Estimates, from a fitted model

For each compound: ML-estimated energy of formation [eV/atom]; ML-estimated bulk modulus [gigapascals]
CaPt (Pm-3m) -0.85 90
W$_3$MgCs$_4$O$_{12}$ -2.42 33
Bi$_2$O$_5$ (C2/c) -0.82 110
LiCeGeF6 -3.42 55
AgTeCl$_5$ -0.67 15
TmBrSe -2.12 27
GdO$_3$Sb -2.67 79
O$_3$SSr -2.45 57
AuGe$_2$ 0.01 90
K2B3WBr6Cl9 -1.14 9
LiFeF4 -2.77 61
AuSi$_{1.73}$Cu$_{0.27}$ -0.04 130
HoGa9Ni3 -0.42 110
SnGa$_{15}$ -0.04 60
Mg$_9$BAs$_3$N$_4$ -0.84 77
thallium(III) bromide -0.58 13